Wherever a method is named below, the value is a machine-learned estimate of what it would give, not a calculation or measurement. Some random noise has been added.

For the Pd(111)/polar orthorhombic hafnia-structured ZrO2(210) interface with C at a dose of 3.4e14 cm^-2 (remark: not checked against measurements), the interfacial work of separation expected from surrogate r²SCAN is 1.1 J/m².
Question: For ReB2(11-20) coated with TiN(001), with 7.1e14 P atoms per square centimetre at the boundary (remark: this method has passed no lab check, and failed one on pairs that react), what is the relaxed film-substrate work of separation in surrogate r²SCAN+rVV10? Answer: about 0.71 J/m².
Next is an interface holding S at 0.90 monolayer coverage between TiAl(101) and baddeleyite-structured HfO2(-111) (remark: this method failed a lab check: a work of adhesion's change between two substrates), where surrogate r²SCAN+rVV10 puts the relaxed interfacial work of separation at about 0.3 J/m².
For the Sc_i defect at the interface that Si(100) forms with K (remark: an idealized interface), the interface segregation energy (lowest-energy interface site minus semiconductor bulk site) at the surrogate r²SCAN level of theory is -1.3 eV.
For the segregation energy (best interface site versus semiconductor bulk, negative values favour pile-up) of substitutional C at the junction of HfGa2 (relaxed from COD 1522868) and Ge(100) (remark: an idealized interface), surrogate r²SCAN yields -1.35 eV.
Entry for LiNbO3(11-20) covered first with 12.2 atoms of Cl per square nanometre and then with Pt(111) (remark: this method failed a lab check: a work of adhesion's change between two substrates): surrogate r²SCAN+rVV10 relaxed separation work = 0.80 J/m².
As for the complex formed when Na at an interstitial site joins the vacancy-dopant cluster As4V in diamond cubic silicon (Fd-3m), the interstitial binding energy (relative to the existing neutral cluster and a distant neutral interstitial, positive if bound) with surrogate HSE comes out at 2.1 eV.
The surrogate HSE functional places the binding energy (positive if they attract) (between neutral defects) for Fe on Sr's site next to Li on Sr's site in tetragonal SrTiO3 (I4/mcm) at 2.7 eV.
Turning to Br on As's site next to Sn on Al's site in zinc-blende AlAs (F-43m), the surrogate HSE E_b (positive = bound) for neutral defects amounts to 0.5 eV.
System: substitutional Ru complexed with a Ni interstitial defect (Ru_Si–Ni_i) in diamond cubic Si; functional: surrogate HSE; E_bind (positive = bound) for neutral pair from neutral constituents: 1.7 eV.
For Bi on the Si sublattice at the interface of ScGa on SiGe(110) (remark: an idealized interface), the minimum segregation energy (interface minus semiconductor interior, at the most favourable site) at the surrogate r²SCAN level of theory is -1.10 eV.
The surrogate HSE E_b for neutral pair from neutral constituents (positive if bound) for a nearest-neighbor Ni(i)–Au(i) pair in zinc-blende SiGe (alloy in an ordered configuration) is 1.0 eV.
Evaluating the interstitial-to-cluster binding energy for a vacancy whose nearest neighbours include one B in Si with the Na interstitial attached (remark: all defects neutral) with surrogate HSE gives 3.0 eV.
For Cu on Si's site next to Mg on Si's site in zinc-blende SiGe (F-43m, an ordered alloy), surrogate HSE gives the binding energy of the complex (neutral defects, > 0 is attractive) as about 0.6 eV.
As for CoAl(110) on Ta-terminated tungsten carbide-structured TaN(10-11) with 1.0e15 O atoms per square centimetre where the two meet (remark: this method has passed no lab check, and failed one on pairs that react), the work of separation (relaxed separated slabs minus the joined interface, per unit area, with the impurity on its preferred side) with surrogate r²SCAN+rVV10 comes out at 1.3 J/m².
For reference, the surrogate HSE binding energy (positive if they attract) (between neutral defects) for Co on La's site next to interstitial Nb in rhombohedral LaAlO3 (R-3c) is 7.61 eV.
The entry for Al(111) on ε-TaN-structured TaN(11-20) with 4.6 atoms/nm² of P trapped beneath the film (remark: not checked against measurements) records the surrogate r²SCAN work of separation after relaxation as 1.0 J/m².
